Calculated results with some random noise added

We ran approximate hybrid DFT (HSE06) on C on N's site next to In on Ga's site in wurtzite GaN [P63mc] (remark: the host may rearrange around C_N(+3)) and found that its E_bind ((C_N–In_Ga)••• formed from C_N••• + In_Ga×, positive means attraction) is 0.9 eV.